Estimated by a model fitted to DFT

{"formula": "cubic MgAg(111) covered by monoclinic HfTe₃(001)", "xc": "ML-r2SCAN+rVV10", "work of separation [J/m^2]": 1.03}
{"formula": "tetragonal CdSiAs₂(101) covered by cubic AgBr(110)", "xc": "ML-r2SCAN+rVV10", "work of separation [J/m^2]": 0.69}
{"formula": "orthorhombic NiGe(011) covered by C15 LuIr₂(100)", "xc": "ML-r2SCAN+rVV10", "work of separation [J/m^2]": 3.78}
{"formula": "cubic TiC(100) covered by cubic AcH₂(111)", "xc": "ML-r2SCAN+rVV10", "work of separation [J/m^2]": 1.63}
{"formula": "rhombohedral Ni₃C(011̄2) covered by hcp Os(101̄1)", "xc": "ML-r2SCAN+rVV10", "work of separation [J/m^2]": 5}
{"formula": "L12 HfIr₃(111) covered by oP₁₀-CrB₄(001)", "xc": "ML-r2SCAN+rVV10", "work of separation [J/m^2]": 5.2}
{"formula": "antifluorite Mg₂Si(110) covered by cubic KBr(100)", "xc": "ML-r2SCAN+rVV10", "work of separation [J/m^2]": 0.3}
{"formula": "orthorhombic CaH₂(001) covered by bcc K(110)", "xc": "ML-r2SCAN+rVV10", "remark": "this method failed a lab check: work of separation", "work of separation [J/m^2]": 0.39}